Estimated by a model fitted to DFT

R-3c GaF3(10-14) on Fm-3m RbBr(110) by ML-r2SCAN+rVV10 -> work of separation W_sep 0.7 J m⁻²
Pnma PtSi(100) on Pmn21 WTe2(001) by ML-r2SCAN+rVV10 -> work of separation W_sep 0.8 J m⁻²
R-3c Zr3O(0001) on I4/mcm Mo5Si3(110) by ML-r2SCAN+rVV10 -> work of separation W_sep 4.1 J m⁻²
Cu3Sn(100)/TaNi2(001) junction by ML-r2SCAN+rVV10 -> work of separation W_sep 3.4 J m⁻²
ScAs(100)/AlGaAs2(001) [zincblende (100)] junction by ML-r2SCAN+rVV10 (remark: this method failed a lab check: work of separation) -> work of separation W_sep 1.3 J m⁻²
Ti3B4(001)/FePt(100) junction by ML-r2SCAN+rVV10 -> work of separation W_sep 4.3 J m⁻²
ZrTe(10-11)/ScPtSb(110) junction by ML-r2SCAN+rVV10 (remark: this method failed a lab check: work of separation) -> work of separation W_sep 1.9 J m⁻²
Cmcm ScSi(010) on I4/mcm Ir3Si(101) by ML-r2SCAN+rVV10 -> work of separation W_sep 3.9 J m⁻²
Lu(10-10)/ThIr5(0001) junction by ML-r2SCAN+rVV10 -> work of separation W_sep 5.9 J m⁻²
AgBr(100)/PbClF(001) junction by ML-r2SCAN+rVV10 -> work of separation W_sep 0.6 J m⁻²
HfIr3(111)/tetragonal BaTiO3(100) junction by ML-r2SCAN+rVV10 (remark: this method failed a lab check: work of separation) -> work of separation W_sep 2.1 J m⁻²
Pm-3m ScAl3(100) on P63/mcm Zr5Ge3(10-10) by ML-r2SCAN+rVV10 -> work of separation W_sep 3.1 J m⁻²
Cu6Sn5(100)/FeNi3(110) junction by ML-r2SCAN+rVV10 -> work of separation W_sep 3.2 J m⁻²
P2/c ZnWO4(110) on R-3m NaTmS2(0001) by ML-r2SCAN+rVV10 -> work of separation W_sep 0.6 J m⁻²
Mn2Au(110)/Ca3SnO(110) junction by ML-r2SCAN+rVV10 (remark: this method failed a lab check: work of separation) -> work of separation W_sep 1 J m⁻²
Pm-3m VIr3(110) on F-43m TaRuSb(110) by ML-r2SCAN+rVV10 (remark: this method failed a lab check: work of separation) -> work of separation W_sep 4.2 J m⁻²
GaS(0001)/Bi2Se3(0001) junction by ML-r2SCAN+rVV10 -> work of separation W_sep 0.2 J m⁻²
CaGa2As2(11-20)/LiZnP(110) junction by ML-r2SCAN+rVV10 -> work of separation W_sep 0.9 J m⁻²
I41/amd Sn(110) on R-3m BaTiF6(11-20) by ML-r2SCAN+rVV10 (remark: this method failed a lab check: work of separation) -> work of separation W_sep 0.3 J m⁻²
PdCoO2(0001)/HfO2(011) (Pbca) junction by ML-r2SCAN+rVV10 (remark: this method failed a lab check: work of separation) -> work of separation W_sep 2.3 J m⁻²
Fm-3m LiCl(100) on Pbam PbZrO3(001) by ML-r2SCAN+rVV10 -> work of separation W_sep 0.8 J m⁻²
I4/mmm NbGa3(101) on Fm-3m PbSe(110) by ML-r2SCAN+rVV10 (remark: this method failed a lab check: work of separation) -> work of separation W_sep 1.2 J m⁻²
Cu3Ge(001)/TaB2(10-11) junction by ML-r2SCAN+rVV10 -> work of separation W_sep 2.6 J m⁻²
Cr5B3(001)/Nb3Te4(10-10) junction by ML-r2SCAN+rVV10 -> work of separation W_sep 2.8 J m⁻²
TiRu(111)/HoMg(100) junction by ML-r2SCAN+rVV10 -> work of separation W_sep 3.8 J m⁻²
P63/mmc Os(0001) on F-43m CdSe(110) by ML-r2SCAN+rVV10 (remark: this method failed a lab check: work of separation) -> work of separation W_sep 1.9 J m⁻²
Tc(0001)/Pd3Te2(010) junction by ML-r2SCAN+rVV10 -> work of separation W_sep 3 J m⁻²
MnAl(001)/Ni3S2(10-11) junction by ML-r2SCAN+rVV10 -> work of separation W_sep 2.9 J m⁻²
BaAg5(0001)/YB4(110) junction by ML-r2SCAN+rVV10 -> work of separation W_sep 2.5 J m⁻²
NbAs2(20-1)/RbHoSe2(11-20) junction by ML-r2SCAN+rVV10 (remark: this method failed a lab check: work of separation) -> work of separation W_sep 0.8 J m⁻²
TaAs2(20-1)/PtSb(10-10) junction by ML-r2SCAN+rVV10 -> work of separation W_sep 1.1 J m⁻²
Cu(111) on Ti5Si3(10−10) (Mn5Si3 structure) by ML-r2SCAN+rVV10 (remark: this method has passed no lab check, and failed one on pairs that react) -> work of separation W_sep 3.4 J m⁻²